## Sn4SbTeSe2 in P2/m, no. 10
ML-r2SCAN+rVV10 results
plasma energy ħω_p: 4.26 eV

## Nb2VMn3 in P63/mmc
ML-r2SCAN meta-GGA results
plasma energy ħω_p: 2.10 eV

## RuPtGaGe in F-43m, no. 216
ML-r2SCAN meta-GGA results
plasma energy ħω_p: 5.48 eV

## CrCu3Pd4 in Fmmm, no. 69
ML-r2SCAN meta-GGA results
plasma energy ħω_p: 3.56 eV

## RuNi2 in Pnma, no. 62
ML-r2SCAN meta-GGA results
plasma energy ħω_p: 3.69 eV

## LaIrCuGa2 in P4/nmm, no. 129
ML-r2SCAN meta-GGA results
plasma energy ħω_p: 4.25 eV

## Sc24Ga7GeN8 in Imma, no. 74
ML-r2SCAN meta-GGA results
plasma energy ħω_p: 1.78 eV

## Nb6Ge2B in P-62m
ML-r2SCAN meta-GGA results
plasma energy ħω_p: 3.27 eV

## Sc4CoSi8 in Pmm2, no. 25
ML-r2SCAN meta-GGA results
plasma energy ħω_p: 3.91 eV

## Hf2Zr2Ga2Se7 in P-6m2, no. 187
ML-r2SCAN meta-GGA results
plasma energy ħω_p: 1.71 eV

## Ba2Br6RhMg in Fm-3m, no. 225
ML-r2SCAN meta-GGA results
plasma energy ħω_p: 1.68 eV

## CaNbMo2 in P4/mmm, no. 123
ML-r2SCAN meta-GGA results
plasma energy ħω_p: 4.65 eV

## Sc3NiCu2Ge3 in P-62m, no. 189
ML-r2SCAN meta-GGA results
plasma energy ħω_p: 3.03 eV

## ScZr2Si2 in P4/nmm, no. 129
ML-r2SCAN meta-GGA results
plasma energy ħω_p: 2.80 eV

## SrZn6Ga4 in P-6m2
ML-r2SCAN meta-GGA results
plasma energy ħω_p: 5.15 eV

## Sr2Ca3La2Zr3Ga10 in Cmcm, no. 63
ML-r2SCAN meta-GGA results
plasma energy ħω_p: 2.30 eV